Approximate values from a learned model for known or invented materials.

1. PtGaCoO<sub>6</sub> (P4<sub>2</sub>nm), (100) surface plane: ML-r2SCAN electron work function 7.02 eV
2. Bi3AuO6 (P2/m): ML-r2SCAN high-frequency dielectric constant 6.68
3. CuInGeSe<sub>4</sub> (I-4), Cu monovacancy, in the growth that favours it most: ML-r2SCAN+rVV10 with HSE06 band edges (remark: further charges may be stable) E<sub>form</sub> (E<sub>F</sub> at midgap) 0.08 eV
4. MgNb2O6 (Pbcn), N on O's site: ML-HSE06 (remark: further charges may be stable) trap level E<sub>t</sub> − E<sub>v</sub> (+/0) 1.91 eV
5. Ca<sub>4</sub>SnTe<sub>5</sub> (P2<sub>1</sub>/m), (101) surface plane: ML-r2SCAN surface energy σ 0.33 J m⁻²
6. scandium oxyhydroxide (P2<sub>1</sub>/m), (001) surface plane: ML-r2SCAN surface energy σ 0.45 J m⁻²
7. Im-3m W(100) on P-1 CaGe2O5(10-1): ML-r2SCAN+rVV10 with HSE06 band edges (remark: this method failed a lab check) φ<sub>Bn</sub> 1.04 eV
8. Hf4MgN3 (R-3m): ML-r2SCAN compression modulus 177 GPa
9. Na<sub>4</sub>SrCaU<sub>4</sub>O<sub>14</sub> (I4/mmm): ML-r2SCAN+U and HSE06 static k value 21.1
10. Lu2ZrO5 (C2/c): ML-DD-r2SCANH with spin-orbit coupling estimated band-gap energy 6.67 eV
11. Al<sub>2</sub>Mo<sub>4</sub>Ga<sub>3</sub>As<sub>3</sub> (C2/c): ML-r2SCAN Drude plasma energy ħΩ_p 1.72 eV
12. junction between BaSn<sub>0.5</sub>Ge<sub>0.5</sub>O<sub>3</sub> and PbSnO<sub>3</sub> (substrate: K<sub>0.5</sub>Ag<sub>0.5</sub>TaO<sub>3</sub>(001)): an ML model of a dielectric-dependent hybrid + spin-orbit coupling (remark: this method failed a lab check) conduction band offset ΔE<sub>c</sub> (positive if lower in the first layer) 1.85 eV
13. MgHg<sub>3</sub>S<sub>4</sub> (I-42m): ML-r2SCAN+rVV10 average electron effective mass 0.111 mₑ
14. C<sub>12</sub>H<sub>30</sub>N<sub>4</sub>O<sub>4</sub> (P-1): ML-r2SCAN+rVV10 formation enthalpy -0.35 eV atom⁻¹
15. non-crystalline Zn<sub>0.66</sub>La<sub>0.27</sub>In<sub>0.07</sub>O<sub>1.17</sub>: ML-r2SCAN+rVV10 (remark: a learned potential made the glass) material density 5.94 g/cc
16. Sc<sub>4</sub>CoB<sub>14</sub> (P4/mnc): ML-r2SCAN estimated band-gap energy 0.00 eV